Calculated results with some random noise added

Calculations on the first-neighbour pair formed by the Cl-on-O substitution and a vacancy left by a missing O atom in α-Al2O3 with approximate HSE06 (remark: the host may rearrange around Cl_O–v_O(-2); a lower state of Cl_O–v_O(-2) may be missing; the host may rearrange around Cl_O(-1)) yield a binding energy (positive if they attract) (Cl_O(-1) + v_O(-1) → Cl_O–v_O(-2)) of 1.84 eV.

With approximate HSE06, we obtain for the 1NN complex of the Nb_Hf substitutional defect with an extra N atom between lattice sites in m-HfO2 (remark: Nb_Hf–N_i can rearrange into a lower defect; N_i can rearrange into a lower defect) a binding energy with pair and constituents neutral of 1.51 eV.

With approximate HSE06, we obtain for a complex of As at a N site and substitutional C on the N sublattice in wurtzite GaN (remark: the host may rearrange around C_N(+3)) a binding energy when E_F lies at the valence band's top of 1.6 eV.

Calculations on a single Al atom replacing Zr and substitutional F on the O site side by side in HfZrO4 (Pc) (an ordered alloy) with approximate HSE06 yield a pair binding energy at total charge -1 of 0.12 eV.

Calculations on B_C bound to a nearest-neighbour C vacancy with charge +1 in SiC (F-43m) (3C) with approximate HSE06 yield a diffusion barrier (in all three dimensions) of 5.5 eV.

With approximate HSE06, we obtain for C at a site normally held by O with Mo at a site normally held by In as its nearest neighbour in bixbyite In2O3 (remark: C_O–Mo_In(+6) has rearranged away from the named sites; C_O–Mo_In(+6) may not be converged; the host may rearrange around C_O–Mo_In(+6); a level of C_O–Mo_In may be missing) a transition level above valence band (+6/+3) of 1.08 eV.

With approximate HSE06, we obtain for the 1NN complex of a single As atom replacing Si with an interstitial Ni atom in c-Si (remark: As_Si–Ni_i(0) is lower with its parts further apart) a thermodynamic charge transition level (+1/0) from the valence band of 1.38 eV.